# Values estimated by a neural network for known or invented materials (not first-principles results)

amorphous Zn66Ga34 oxide / ML-r²SCAN+rVV10 (remark: a learned potential made the glass) / Young's modulus 92 GPa
amorphous Hf94Al4Si2 oxide / ML-r²SCAN+rVV10 (remark: a learned potential made the glass) / Young's modulus 151 GPa
amorphous Sb22Al13Se65 / ML-r²SCAN+rVV10 (remark: a learned potential made the glass) / Young's modulus 22.0 GPa
amorphous Co-Nb-B alloy (13 at.% Nb and 9 at.% B, balance Co) / ML-r2SCAN (remark: a learned potential made the glass; the modulus is about 15% above a fully relaxed glass's) / Young's modulus 162 GPa
amorphous C83H11Si6 at 2.998 g/cm³ / ML-r²SCAN+rVV10 (remark: a learned potential made the glass) / Young's modulus 553 GPa
amorphous Si71Ca29 oxynitride with 35% N / ML-r²SCAN+rVV10 (remark: a learned potential made the glass) / Young's modulus 106 GPa
a-B-Si-Se-Sb (19 at.% Si, 18 at.% Se and 5 at.% Sb, balance B) / ML-r²SCAN+rVV10 (remark: a learned potential made the glass) / Young's modulus 101 GPa
amorphous zinc indium germanium gallium oxide (In/(Zn+In+Ge+Ga) = 0.27, Ge/(Zn+In+Ge+Ga) = 0.25, Ga/(Zn+In+Ge+Ga) = 0.11) / ML-r²SCAN+rVV10 (remark: a learned potential made the glass) / Young's modulus 92 GPa
amorphous W72Zr28 / ML-r2SCAN (remark: a learned potential made the glass; the modulus is about 15% above a fully relaxed glass's) / Young's modulus 149 GPa
amorphous Al81Zr19 oxide / ML-r²SCAN+rVV10 (remark: a learned potential made the glass) / Young's modulus 154 GPa
amorphous Ge46Si16Se29Te9 / ML-r²SCAN+rVV10 (remark: a learned potential made the glass) / Young's modulus 43.4 GPa
amorphous tantalum boron germanium oxide (B/(Ta+B+Ge) = 0.21, Ge/(Ta+B+Ge) = 0.18) / ML-r²SCAN+rVV10 (remark: a learned potential made the glass) / Young's modulus 77 GPa
a-SiB$_{2.08}$N$_{0.92}$ (density 2.448 g/cm³) / ML-r²SCAN+rVV10 (remark: a learned potential made the glass) / Young's modulus 204 GPa
a-Ge-Te-Sb-Se (19 at.% Te, 17 at.% Sb and 14 at.% Se, balance Ge) / ML-r²SCAN+rVV10 (remark: a learned potential made the glass) / Young's modulus 37.7 GPa
a-Al-Te-Ga (28 at.% Te and 28 at.% Ga, balance Al) / ML-r²SCAN+rVV10 (remark: a learned potential made the glass) / Young's modulus 59 GPa
amorphous titanium silicon aluminum oxide (Si/(Ti+Si+Al) = 0.24, Al/(Ti+Si+Al) = 0.18) / ML-r²SCAN+rVV10 (remark: a learned potential made the glass) / Young's modulus 103 GPa